# A fitted model's guesses (not calculations)

NaTi5Te8(11-21) [P321]; ML-r2SCAN meta-GGA; adsorption energy E_ads of Cl at the r2SCAN level -1.93 eV
Na3PuSc5AsS12 [C2/c]; ML-r2SCAN+rVV10; CBM effective mass 11.7 m₀
amorphous Ti36Mg32Sr18Hf14 oxide; ML-r2SCAN with HSE06's shift (remark: a learned potential made the glass; this method failed a lab check); predicted Tauc bandgap E_g 4.58 eV
Tl2U3O8(TeO3)2 [P-1], interstitial Tl (Tl_i); an ML model of the study of a defect (r2SCAN, against HSE06's band edges) (remark: further charges may be stable); defect formation enthalpy at mid-gap E_F under the growth conditions most favourable to the defect 0.75 eV
Sr3Ga2O6 [I4/mmm], F atom occupying an O lattice site (F_O); ML-HSE06 hybrid DFT (remark: further charges may be stable); (+1/0) defect level above the top of the valence band 2.82 eV
GdAcV2O8 [I-4m2], interstitial Gd (Gd_i), growth conditions most conducive to defect formation; ML-r2SCAN with HSE06 band edges (remark: further charges may be stable); formation energy with the Fermi level at midgap 0.42 eV
HgGa4P4Se [R3m]; ML-r2SCAN meta-GGA; CBM effective mass 0.139 m₀
Rb4Ca3Mg2Tl2Sb8 [P1]; ML-r2SCAN+rVV10; predicted band gap 0.45 eV
non-crystalline SiBZrOxNy (Si:B:Zr = 86:8:6, O:N = 55:45); ML-r2SCAN meta-GGA (remark: a learned potential made the glass); total dielectric constant (electronic + ionic) 6.44
WN(10-12) [P-6m2] on top of PbSe(100) [Fm-3m]; ML-r2SCAN+rVV10 (remark: this method failed a lab check); work of separation 2.22 J m⁻²
AlAs(110) [F-43m] contacted by TaO2(100) [P42/mnm], lattice match 3; ML-r2SCAN+rVV10 with HSE06 band edges (remark: this method failed a lab check); n-type barrier height 0.99 eV
junction between β-Al1.5In0.5O3 and β-In0.25Ga1.75O3, (−201) orientation, at the in-plane lattice constant of β-Al0.25Ga1.75O3; an ML model of a dielectric-dependent hybrid with spin–orbit coupling (remark: this method failed a lab check); valence band offset (β-Al1.5In0.5O3 relative to β-In0.25Ga1.75O3) -0.19 eV